Within ML-r²SCAN, NaSc2NbN4 (space group Fmm2, orthorhombic) is found to have a r2SCAN gap without the coupling of 1.04 eV.
MgLaF5 (space group P21/c, monoclinic) (calculated at 300 K) was studied in ML-r²SCAN, where its lattice thermal conductivity (c) equals 1.82 W/(m K).
Ag3Zn (space group Fm-3m, cubic) was studied in ML-r²SCAN, where its net magnetic moment equals 0.000 μB/atom.
Within ML-r²SCAN, BaNd2ZnO5 (space group I4/mcm, tetragonal) is found to have an ionic permittivity of 20.4.